crystal; method; work per unit area to rigidly separate the interface [J/m^2]
ZrN(100)/single-layer GaTe; ML-r2SCAN+rVV10; 1.00